Approximate values: calculated results with some random noise added.

The entry for Pt on Si's site next to interstitial C in diamond cubic Si (Fd-3m) (remark: Pt_Si–C_i(0) can rearrange into a lower defect; the host may rearrange around Pt_Si–C_i(0); Pt_Si–C_i can rearrange into a lower defect) records the approximate r²SCAN transition level above valence band (0/-1) as 0.45 eV.
Based on approximate HSE06 with spin–orbit coupling, the electron barrier from the first layer into the second for a Si0.90625Ge0.09375/Si0.6875Ge0.3125 heterostructure, coherently strained to (110)-oriented Si is estimated at 0.00 eV.
Note on Be on ZnSe(001) (remark: this method failed a lab check: a barrier's change between two contacts on one III–V crystal; this method failed a lab check: a barrier's change between two nitrides or other such compounds on Si or Ge): electron barrier with approximate r²SCAN with HSE06 band edges is 0.65 eV.
Density functional theory with approximate HSE06 puts the transition level below conduction band (+1/0) for an Y–Al defect pair (Y(Hf)–Al(Hf)) in ferroelectric orthorhombic hafnia (remark: the host may rearrange around Al_Hf–Y_Hf(+1)) at about 5.52 eV.
